Compound & Symmetry & Functional & Index of refraction n for 589 nm light \\
\hline
Ba3H2As4O14 & C2/c & ML-r2SCAN shifted to the HSE06 gap & 1.71 \\
BaAlBrCl4 & C2/m & ML-r2SCAN+rVV10 shifted to the HSE06 gap & 1.72 \\